Estimates for ideal, clean interfaces

We ran estimated r2SCAN+rVV10 on Fm-3m Ag(111) on Pm-3m VTc(110) and found that its work of interfacial separation is 2.9 J/m2.

We ran estimated r2SCAN+rVV10 on a film of hexagonal CrSb(10-10) on hexagonal TaSi2(0001) and found that its work of interfacial separation is 2.5 J/m2.

When R3m MoS2(0001) on 4H SiC(0001)B is calculated with estimated r2SCAN+rVV10, the work of interfacial separation is 0.7 J/m2.

We ran estimated r2SCAN+rVV10 on a film of tetragonal ZrH2(101) on trigonal Ti2O(01-11) and found that its work of interfacial separation is 2.3 J/m2.

We ran estimated r2SCAN+rVV10 on Pm-3m Cu3Au(111) on C2/m Sc2Si2O7(110) (remark: this method failed a lab check: work of separation) and found that its work of interfacial separation is 0.8 J/m2.

When a film of hexagonal MoP(0001) on rhombohedral RbHoSe2(10-11) is calculated with estimated r2SCAN+rVV10 (remark: this method failed a lab check: work of separation), the work of interfacial separation is 1.4 J/m2.

We ran estimated r2SCAN+rVV10 on Pm-3m HoRh(110) on Fm-3m Na2S(110) (remark: this method failed a lab check: work of separation) and found that its work of interfacial separation is 1.2 J/m2.

When a film of cubic Ca(110) on body-centered cubic W(111) is calculated with estimated r2SCAN+rVV10, the work of interfacial separation is 2.4 J/m2.

We ran estimated r2SCAN+rVV10 on a film of tetragonal CoPt(100) on rhombohedral Sb(01-15) and found that its work of interfacial separation is 2.6 J/m2.

When I4/mmm In(101) on Pnma NdBO3(011) is calculated with estimated r2SCAN+rVV10 (remark: this method failed a lab check: work of separation), the work of interfacial separation is 0.6 J/m2.

We ran estimated r2SCAN+rVV10 on a film of 3C-Ag(100) on hexagonal AlB2(0001) and found that its work of interfacial separation is 2.3 J/m2.

We ran estimated r2SCAN+rVV10 on a film of cubic Nb3Ge(110) on orthorhombic Mo2C(010) and found that its work of interfacial separation is 5.4 J/m2.

When a film of monoclinic Ba3As14(011) on zircon-type HfSiO4(101) is calculated with estimated r2SCAN+rVV10, the work of interfacial separation is 0.5 J/m2.

We ran estimated r2SCAN+rVV10 on a film of cubic LiZn(111) on B2 NdZn(100) and found that its work of interfacial separation is 1.7 J/m2.

When F-43m AgI(110) on I-42d ZnSnP2(110) is calculated with estimated r2SCAN+rVV10, the work of interfacial separation is 0.6 J/m2.

We ran estimated r2SCAN+rVV10 on a film of cubic VN(100) on orthorhombic CuTe(001) and found that its work of interfacial separation is 0.6 J/m2.

We ran estimated r2SCAN+rVV10 on the La(111)–Mo-terminated MoB2(0001) interface (remark: this method has passed no lab check, and failed one on pairs that react) and found that its work of separation (WoS) is 3 J/m2.

We ran estimated r2SCAN+rVV10 on the Mg(0001)–BeO(10−10) interface (remark: this method failed a lab check: a work of adhesion's change between two substrates) and found that its work of separation (WoS) is 0.4 J/m2.

We ran estimated r2SCAN+rVV10 on a film of hexagonal BaAg5(11-21) on body-centered cubic Li(100) and found that its work of interfacial separation is 1.3 J/m2.

We ran estimated r2SCAN+rVV10 on a film of orthorhombic Fe3Al2Si4(010) on cubic CdS(110) (remark: this method failed a lab check: work of separation) and found that its work of interfacial separation is 1.7 J/m2.

We ran estimated r2SCAN+rVV10 on a film of MgCu2-type YPt2(111) on cubic TbHg(111) and found that its work of interfacial separation is 3.7 J/m2.

When a film of cubic LuRh2(110) on cubic Pd16S7(110) is calculated with estimated r2SCAN+rVV10, the work of interfacial separation is 3.6 J/m2.

When a film of body-centered cubic Mo(110) on rhombohedral RbLaSe2(10-14) is calculated with estimated r2SCAN+rVV10 (remark: this method failed a lab check: work of separation), the work of interfacial separation is 1.3 J/m2.

When a film of cubic TiRu(111) on wurtzite-stannite Cu2CdSiS4(010) is calculated with estimated r2SCAN+rVV10 (remark: this method failed a lab check: work of separation), the work of interfacial separation is 2.3 J/m2.

We ran estimated r2SCAN+rVV10 on Pb(001) on AlN(10−10) (wurtzite structure) (remark: this method failed its lab check) and found that its work of separation (WoS) is 0.9 J/m2.

When a film of orthorhombic perovskite NdRhO3(100) on rhombohedral SrCN2(01-12) is calculated with estimated r2SCAN+rVV10, the work of interfacial separation is 1.6 J/m2.

When a film of SiO2(001) (P41212) on wolframite-type InNbO4(010) is calculated with estimated r2SCAN+rVV10, the work of interfacial separation is 2.6 J/m2.

We ran estimated r2SCAN+rVV10 on a film of face-centered cubic Au(110) on cubic PtAl(100) and found that its work of interfacial separation is 2.5 J/m2.

When P-62m Pd2Ge(11-21) on I4/mmm Y2BiO2(101) is calculated with estimated r2SCAN+rVV10, the work of interfacial separation is 1.4 J/m2.

We ran estimated r2SCAN+rVV10 on a film of tetragonal Ni2B(211) on tetragonal Pt3Ge(211) and found that its work of interfacial separation is 3.7 J/m2.

When a film of hexagonal NbSe2(0001) on scheelite ZrGeO4(112) is calculated with estimated r2SCAN+rVV10 (remark: this method failed a lab check: work of separation), the work of interfacial separation is 0.5 J/m2.

We ran estimated r2SCAN+rVV10 on a film of cubic Laves phase LuIr2(111) on rhombohedral Ge4As2Te7(0001) (remark: this method failed a lab check: work of separation) and found that its work of interfacial separation is 2.1 J/m2.